# Surrogate-model predictions for possibly hypothetical materials (not first-principles results)

[ML-r²SCAN+U and HSE06] rhombohedral MnO12S3Zr [R3c, #161]: largest harvesting figure = 0.35 GPa
[ML-r2SCAN] LaRhSi4 [Pmma]: lowest plasmon = 16.3 eV
[ML-r²SCAN+rVV10] Ga20Mo2AsH18O8 [P-1]: hydrostatic bulk modulus = 38 GPa
[ML-r2SCAN] orthorhombic Ag2Au2Dy3Sn4 [Cmmm, #65]: Young's modulus = 94 GPa
[ML-r2SCAN] tetragonal In2Mg6Ni3RhSr3 [I4mm, #107]: interband ε2 (1.5 eV) = 17.6
[ML-r2SCAN] monoclinic GeIn3Ni [C2/m, #12]: resistivity times mean free path = 14.0 ×10⁻¹⁶ Ω m²
[ML-r2SCAN] Ni2Ga17 [R-3m]: interband ε2 (1.5 eV) = 57.8
[ML-r2SCAN] LiNaTiF6 [P-31c]: cohesive energy = 4.88 eV/atom
[ML-r2SCAN] Nb4Ge3Mn [P4/mmm]: lowest plasma frequency = 2.15 eV
[ML-r2SCAN] ScZr2TiCu2 [P-3m1]: density = 6.15 g/cm³
[ML-r2SCAN] trigonal O6Os2Sb [P-31m, #162]: elastic constant (C12) = 173 GPa
[ML-r²SCAN shifted to the HSE06 gap] trigonal EuLaO6Te [P-31c, #163]: onset of direct absorption at 10 per μm = 3.87 eV